Sn8Te7Se [R3m], (0001) surface, from the bulk band edges / ML-hybrid DFT (HSE06) / ionization potential: 4.1 eV
AsTe3 [Cmmm, no. 65] / ML-r2SCAN+rVV10 / shear modulus: 14 GPa